Estimates from a network trained on simulations for real and hypothetical materials (not simulated directly).

NpOBi [P4/nmm] | ML-HSE06 | predicted band gap 0.0 eV
C24H31KN4O16 [P-1] | ML-HSE06 | predicted band gap 3.5 eV
Cu2SiSe2S [Imm2] | ML-HSE06 | predicted band gap 1.1 eV
Nb3 Zn1 [Pm-3n] | ML-HSE06 | predicted band gap 0.0 eV